To the reader: each result here is what a machine-learned model estimates the named functional would give, not a calculation or measurement. Some random noise has been added.

For the complex formed when interstitial silver joins a monovacancy with two Te substituted in its first shell in diamond-cubic Ge (Fd-3m) (remark: all defects neutral), the interstitial trapping energy at the estimated HSE06 hybrid DFT level of theory is 2.2 eV.
Estimated HSE06 hybrid DFT pair binding energy (neutral defects, isolated defects minus complex) for a Sb–Na defect pair ($\mathrm{Sb_{Ge}}$–$\mathrm{Na_{Si}}$) in zinc blende Si$_{0.5}$Ge$_{0.5}$ (chemically ordered alloy): 1.87 eV.
Based on estimated HSE06 hybrid DFT, the total vacancy-dopant binding energy for a complex of one vacancy and one Al and three C on adjoining lattice sites in diamond cubic Si (Fd-3m) (remark: all defects neutral) is estimated at 2.1 eV.
For substitutional As on the Ge site paired with substitutional Cu on the Ge site (AsGe–CuGe) in zinc-blende SiGe (an ordered alloy), the Eb (neutral pair from neutral constituents, positive = bound) at the estimated HSE06 hybrid DFT level of theory is 1.2 eV.
Here the trap binding energy (last interstitial only, all species neutral, positive if trapped) for an extra tungsten atom between lattice sites added to a monovacancy with two Sb substituted in its first shell in diamond cubic elemental silicon is given by estimated HSE06 hybrid DFT as 2.8 eV.
If you need the binding energy (positive if they attract) (between neutral defects) for interstitial O next to interstitial vanadium in diamond cubic Si (Fd-3m), estimated HSE06 hybrid DFT gives 0.1 eV.
